Learned estimates of DFT results for real and hypothetical materials:

At the ML-r²SCAN+U level, the (010) surface plane of Cr₃LuY₂O₉ (Fdd2) (from the bulk band edges) shows an ionization energy of 5.42 eV. According to ML-r2SCAN, aluminum containing dissolved chlorine at 550 kelvin has a GB segregation free energy of -1.41 eV. At the ML-r2SCAN level, the (11-2) surface plane of Al₃ScO₆ (C2/c) shows an ionization energy of 6.97 eV. According to ML-r²SCAN+rVV10, PdS₂ (palladium disulfide) (P6₃/m) (remark: without LO-TO splitting) has a highest Γ-point phonon frequency of 480 cm-1. At the ML-r2SCAN level, Ra3Sc2Ag6Sn3Te10S12 (P-1) (at 300 K) shows an isotopically pure κph of 0.40 W m-1 K-1. According to ML-r²SCAN+rVV10, amorphous Te77Ti23 oxide (remark: a learned potential made the glass) has a Young's modulus of 52.4 GPa. At the ML-HSE06 level, GaAsTe (Pbam) shows a predicted energy gap of 1.22 eV. According to ML-r²SCAN, quasi-harmonic to first order, RaAm2O4 (Fd-3m) has a direction-averaged linear expansion coefficient αL(300 K) computed with the r2SCAN functional of 7.4 10⁻⁶/K. At the ML-r2SCAN level, FeBP glass (atomic ratio Fe:B:P = 68:10:22) (remark: a learned potential made the glass) shows a density of 6.84 g cm⁻³. At the ML-r²SCAN+rVV10 level, Pb₂V₂TiNpLi₂O₁₀ (P-3) shows a predicted energy gap of 0.60 eV. According to ML-r²SCAN+rVV10, Be₄HgTe₅ (I-4m2) (remark: without LO-TO splitting) has a highest Γ-point phonon frequency of 529 cm-1. At the ML-r²SCAN+rVV10 level, monolayer BiOBr on Nb2CS2 shows an energy per unit area to separate the interface into unrelaxed slabs of 0.25 J/m2. At the ML-r²SCAN+rVV10 level, CoAl(110) on Li2O(110) (antifluorite structure) (remark: this method failed a lab check) shows an interface separation energy of 1.28 J/m2. At the ML-r²SCAN+rVV10 level, monolayer WS2 on RuAl(110) shows an energy per unit area to separate the interface into unrelaxed slabs of 1.36 J/m2. According to ML-PBEsol+SOC, In₅Po₂Bi₂Pd₄S₈ (Cm) has an electrical resistivity at 300 K of 93 μΩ-cm. At the ML-r²SCAN+rVV10 level, amorphous InGaSbTe (atomic ratio In:Ga:Sb:Te = 33:9:9:49) (remark: a learned potential made the glass) shows a formation energy E_f of -0.26 eV per atom. At the ML-r²SCAN with HSE06 band edges level, RuB₂ on AlGaN₂(000-1) (remark: this method failed a lab check) shows an n-type Schottky barrier of 1.23 eV. At the ML-r²SCAN with HSE06 band edges level, AgZn on AlGaSb₂(001) (remark: this method failed a lab check) shows an n-type Schottky barrier of 0.53 eV. According to ML-r2SCAN, the (114) surface plane of Cu₄Zr₅ (I4/mmm) has an E_vac − EF of 3.81 eV. According to ML-r²SCAN with hybrid band edges, the Ti₀.₉B₀.₁O₁.₉₅/Ga₂AsP interface (remark: a learned potential made the glass; this method failed a lab check) has a CBO (barrier for electrons) of 0.21 eV. According to ML-r²SCAN+U, Ca and Ti on each other's sites in CaTiF5 (C2/c) (charge: 0) has an energy cost of swapping two nearby atoms of 1.87 eV. According to ML-r²SCAN+rVV10, tetragonal Ba₂OTe(001)/cubic TaN(100) (remark: this method failed a lab check) has a work of separation per unit area of 0.61 J/m2. According to ML-HSE06, V_Mg in NiMgP₂S₆ (P2₁) (remark: further charges may be stable) has a (0/1−) defect level above the top of the valence band of 0.70 eV. According to ML-PBEsol, CrPtO₄ (Cmmm) has a bulk elastic modulus of 259 GPa. According to ML-r²SCAN and r²SCAN+rVV10, AgLuP₂S₆ (P-31c) has a static dielectric constant of 9.7. At the ML-r2SCAN level, neutral V_Te in InGeTe (R-3m) (Te-rich) shows a defect formation enthalpy ΔHf of 2.11 eV. At the ML-r2SCAN level, HfPtSr₂O₆ (Fm-3m) shows a valence-band hole effective mass of 2.19 m_0. According to ML-r2SCAN, a La₃Au electrode on SiO₂ (remark: a learned potential made the glass; this method failed a lab check) has a Φm,eff of 3.14 eV. At the ML-HSE06 level, Co₃Ni₂O₈ (P6₃mc) shows an ε_inf of 8.9. According to ML-r²SCAN+U, the (210) surface of NaV3O7 (Pmn21) has a specific surface energy of 0.55 J/m2. According to ML-r²SCAN+rVV10, the (30-32) surface plane of Sn₃Cd₆K₂ (P-62m) has an E_vac − EF of 3.56 eV. According to ML-r²SCAN, quasi-harmonic to first order, FeYGe₂ (P2₁/m) has a direction-averaged linear expansion coefficient αL(300 K) computed with the r2SCAN functional of 12.3 10⁻⁶/K.